Estimates for ideal, clean interfaces

When Fm-3m Ag(100) on Immm Li2PdO2(011) is calculated with estimated r2SCAN+rVV10 (remark: this method failed a lab check: work of separation), the work of separation is 0.92 J/m². When P4/mbm V3B2(110) on P4/mmm BaNb4O6(100) is calculated with estimated r2SCAN+rVV10, the work of separation is 4.12 J/m². When ScPt<sub>3</sub> (110) (Pm-3m) on a ZnSnAs<sub>2</sub> (110) (I-42d) substrate is calculated with estimated r2SCAN+rVV10 (remark: this method failed a lab check: work of separation), the work of separation is 3.08 J/m². We ran estimated r2SCAN+rVV10 on Im-3m K(110) on Pnnm Zr2Se(010) and found that its work of separation is 0.84 J/m². We ran estimated r2SCAN+rVV10 on SiSe<sub>2</sub> (110) (Ibam) on a PbTiO<sub>3</sub> (100) (P4mm) substrate and found that its work of separation is 0.29 J/m². When Fdd2 PtF4(100) on Pnma K2SO4(100) is calculated with estimated r2SCAN+rVV10, the work of separation is 1.05 J/m². When Pm-3m TbMg(110) on Cmcm Nb2B3(010) is calculated with estimated r2SCAN+rVV10, the work of separation is 2.85 J/m². When HgCdTe<sub>2</sub> (100) (P-4m2) [zincblende (110)] on a HoNiSb (110) (F-43m) substrate is calculated with estimated r2SCAN+rVV10, the work of separation is 1.54 J/m².